Compound & Symmetry & Case & Theory & Remark & Result \\
\hline
glassy TaZrOx (Ta:Zr = 96:4) & - & - & ML-r2SCAN+rVV10 & a learned potential made the glass & Young's modulus 93 GPa \\
monoclinic Co₂La₂Y & C2/c & - & ML-r²SCAN & - & phonon-limited resistivity at 300 K 167 μΩ cm \\
TiAl₃/AlN (000-1) metal-semiconductor junction & - & - & ML-r2SCAN with HSE06 band edges & this method failed a lab check & electron barrier 1.76 eV \\
TaW3Sn2 & P-62m & - & ML-r²SCAN & - & bulk modulus 182 GPa \\
tetragonal La₂MnO₄ & I4/mmm & - & ML-r2SCAN+U & without LO-TO splitting & highest zone-center phonon 576 cm⁻¹ \\
orthorhombic Ho₂O₅Ti & Pnma & - & ML-r2SCANh & without LO-TO splitting & highest zone-center phonon 862 cm⁻¹ \\
cubic FeNi₃ (111)/orthorhombic PdP₂O₆ (210) junction & - & - & ML-r2SCAN+rVV10 & this method failed a lab check & work of separation 1.76 J/m² \\
junction between BiAl₀.₂₅Lu₀.₇₅O₃ and BaSnO₃ on SrZr₀.₇₅Sn₀.₂₅O₃(001) & - & - & an ML model of a dielectric-dependent hybrid + SOC & this method failed a lab check & electron barrier from the first layer into the second -1.68 eV \\
trigonal BeF₆HgNi & P312 & - & ML-r2SCAN+U & without LO-TO splitting & highest zone-center phonon 676 cm⁻¹ \\
cubic Nb₃S₃Te & Fd-3m & - & ML-r2SCAN+rVV10 & - & estimated band gap 0.00 eV \\
monoclinic ErKP₂Se₇ & P2₁/c & - & ML-r²SCAN & - & shear modulus 9.3 GPa \\
glassy Hf₀.₅₄Ti₀.₃₅Lu₀.₁₁Ox & - & - & ML-r²SCAN & a learned potential made the glass & static dielectric constant 21.4 \\
C8H10Ag2N6O4S & C2/c & (001) surface & ML-r2SCAN+rVV10 & - & ionization energy 5.52 eV \\
triclinic O₇P₂RaZn & P-1 & oxygen vacancy defect (Vac_O) & ML-HSE06 & further charges may be stable & transition level above valence band (0/-1) 5.99 eV \\
BaGa2Ti2O8 & C2/c & - & ML-r²SCAN & - & bulk modulus 62 GPa \\
FeZn6 & Fm-3m & - & ML-r²SCAN & - & bulk modulus 96 GPa \\